According to ML-r2SCAN+rVV10, Ba₃CsIrO₁₃RbSb₃ in #63 has a compression modulus of 106 GPa.
At the ML-r2SCAN meta-GGA level, amorphous SiO2/HfO2 with an oxide layer of 50% V and 50% Li (remark: a learned potential made the glass; this method failed a lab check; the HfO2 is largely crystalline) shows a threshold voltage shift of -0.70 V.
At the ML-r2SCAN meta-GGA level, a (111) slab of Ge₂IrNi₉ in #123 shows a γ_surf of 2.0 J m-2.
According to ML-DD-RSH-CAM, V_O in O₅Pt₂Zn in #60 (remark: further charges may be stable) has a (+/0) defect level above the top of the valence band of 0.8 eV.
According to ML-r2SCAN+rVV10 with HSE06 band edges, a Pb (111) coating on zircon-structured HfSiO₄ (101) has an n-type barrier height of 3.6 eV.
At the ML-r2SCAN meta-GGA level, V in Co at 600 K shows a free energy of solute segregation to grain boundaries of -0.2 eV.
According to an ML model of a dielectric-dependent hybrid + SOC, NaTaO₃/KTaO₃ on NdGaO₃(001) (remark: this method failed a lab check) has an E_v(first layer) - E_v(second layer) of -0.1 eV.
According to ML-r2SCAN+rVV10, the IrTe₂–GaS monolayer interface has an unrelaxed work of adhesion of 0.2 J m-2.